Within ML-r2SCAN with HSE06 band edges, a tungsten antisite on the tin site (W_Sn) in BaWSnO₅F₂ (P2₁/c) (remark: further charges may be stable) is found to have a donor level (+1/0) below E_c of 0.9 eV.